Learned estimates of DFT results

According to ML-r2SCAN meta-GGA, AcVO4 (space group I41/amd) has a Poisson's ratio (μ) of 0.36.
At the ML-r2SCAN meta-GGA level, Be2 Ca1 S3 (space group Cc, #9) shows a polaron binding energy for holes of 90 meV.
At the ML-r2SCAN meta-GGA level, YRuB (space group P-3m1) shows an electrical resistivity times electron mean free path (ρ·λ) for transport along the best axis of 17 ×10⁻¹⁶ Ω m².
At the ML-r2SCAN meta-GGA level, Ge2O (space group P-3m1) shows a mass-specific isochoric heat capacity at 298 K of 0.40 kJ/(kg K).
At the ML-r2SCAN with HSE06 band edges level, O-site Al in O5 Y2 Zr1 (space group Cmcm, #63) (growth conditions most conducive to defect formation) (remark: further charges may be stable) shows an energy of formation for net charge +1 with the electron chemical potential at the VBM of -0.2 eV.
According to ML-r2SCAN meta-GGA, Ba2NaFeAl2F14 (space group P63/mmc) has an electron Fröhlich coupling constant of 21.
According to ML-r2SCAN+rVV10, Ge1 Hf8 Sb5 (space group I4̄, #82) has a total magnetic moment per atom of 0.00 μB/atom.
At the ML-r2SCAN meta-GGA level, As1 Ba1 Ge1 (space group P6₃/mmc, #194) shows an elastic modulus (E) of 35 GPa.